Surrogate-model predictions

| crystal | theory | remark | work of separation [J/m²] |
|---|---|---|---|
| trigonal SrMg2Sb2 (10-11) on orthorhombic BaSiN2 (010) | ML-r2SCAN+rVV10 | - | 0.63 |
| Fd-3m Bi2Ir2O7(111) on R-3m Cs2O(0001) | ML-r2SCAN+rVV10 | this method failed a lab check: work of separation | 0.81 |
| Pnma Cr3C2(001) on P-3m1 Er2O2Se(0001) | ML-r2SCAN+rVV10 | this method failed a lab check: work of separation | 2.05 |
| orthorhombic BiTaO4 (010) on tetragonal SnO2 (101) | ML-r2SCAN+rVV10 | - | 0.61 |
| Ibam Ba2ZnSb2(010) on Pbca HfO2(010) | ML-r2SCAN+rVV10 | - | 1.11 |
| cubic LaSb (100) on hexagonal MoC (10-10) | ML-r2SCAN+rVV10 | - | 1.81 |
| R-3c Ni3C(01-12) on Fm-3m PbTe(110) | ML-r2SCAN+rVV10 | this method failed a lab check: work of separation | 1.96 |
| hexagonal Nb4AlC3 (0001) on cubic GaN (111)A | ML-r2SCAN+rVV10 | this method failed a lab check: work of separation | 4.84 |
| P42/mnm IrO2(110) on Pm-3m VIr3(111) | ML-r2SCAN+rVV10 | - | 2.93 |
| tetragonal Pd4Se (001) on rosiaite-type PbSb2O6 (10-12) | ML-r2SCAN+rVV10 | this method failed a lab check: work of separation | 1.68 |
| hexagonal Ti (10-11) on orthorhombic AlInN2 (110) [wurtzite (10-10)] | ML-r2SCAN+rVV10 | this method failed a lab check: work of separation | 3.43 |
| B2 PrCd (100) on tetragonal Sr4As2O (101) | ML-r2SCAN+rVV10 | this method failed a lab check: work of separation | 1.13 |
| Pb (001) on top of thortveitite-structured Y2Si2O7 (111) | ML-r2SCAN+rVV10 | this method failed a lab check: a work of adhesion's change between two substrates | 0.42 |
| CrB-type NiB (110) on pyrochlore Bi2Ru2O7 (100) | ML-r2SCAN+rVV10 | - | 1.78 |
| tetragonal Cu2ZnGeSe4 (001) on orthorhombic CaZrO3 (010) | ML-r2SCAN+rVV10 | - | 0.92 |
| body-centered cubic W (110) on tetragonal Mo5Si3 (101) | ML-r2SCAN+rVV10 | - | 4.87 |
| hexagonal Cr2AlC (0001) on tetragonal CsAgO (101) | ML-r2SCAN+rVV10 | this method failed a lab check: work of separation | 0.9 |
| Fm-3m Cs2SnCl6(111) on R-3m RbHoSe2(0001) | ML-r2SCAN+rVV10 | - | 0.3 |
| cubic TiW (100) [bcc (100)] on D03 LaMg3 (111) | ML-r2SCAN+rVV10 | - | 2.43 |
| Pt3Sn (111) on top of rock salt-structured HfC (001) | ML-r2SCAN+rVV10 | this method has passed no lab check, and failed one on pairs that react | 2.59 |
| tetragonal Nb4N5 (001) on tetragonal Mo5Si3 (100) | ML-r2SCAN+rVV10 | - | 3 |
| trigonal Si3N4 (10-10) on B3 BeTe (110) | ML-r2SCAN+rVV10 | - | 1.85 |
| P63/mmc Ru(10-11) on R-3m PdCoO2(0001) | ML-r2SCAN+rVV10 | - | 5.54 |
| cubic PtAl (100) on tetragonal AgTaF6 (001) | ML-r2SCAN+rVV10 | this method failed a lab check: work of separation | 1.23 |
| Pm-3m HoTl(110) on I41/a BaWO4(112) | ML-r2SCAN+rVV10 | this method failed a lab check: work of separation | 1.06 |
| P63/mmc RhTe(10-10) on P63/mmc Ti3Al(0001) | ML-r2SCAN+rVV10 | - | 2.92 |
| Pm-3m TmAu(110) on Cmc21 WP2(010) | ML-r2SCAN+rVV10 | - | 2.51 |
| Fd-3m HfW2(100) on Pmc21 InGaN2(010) [wurtzite (10-10)] | ML-r2SCAN+rVV10 | this method failed a lab check: work of separation | 3.95 |
| hexagonal HfB2 (10-11) on tetragonal Ta3B2 (110) | ML-r2SCAN+rVV10 | - | 5.1 |
| tetragonal ZrH2 (101) on cubic Mg2Si (111) | ML-r2SCAN+rVV10 | this method failed a lab check: work of separation | 1.14 |
| defect chalcopyrite ZnIn2Se4 (001) on cubic AlP (110) | ML-r2SCAN+rVV10 | - | 0.85 |
| face-centered cubic Pd (110) on rhombohedral YI3 (0001) | ML-r2SCAN+rVV10 | this method failed a lab check: work of separation | 0.89 |